AgFe₂Sr₅ (#8) | ML-r²SCAN | logarithmic volume derivative of the magnetic moment 0.27
C12H12N4O4Ca (P-1) | ML-r²SCAN+rVV10 | dE_g/dP -82 meV/GPa